Ca<sub>3</sub>MgAl<sub>4</sub>O<sub>10</sub> (space group Pca2<sub>1</sub>, no. 29) was studied in ML-r²SCAN, where its bulk modulus equals 111 GPa.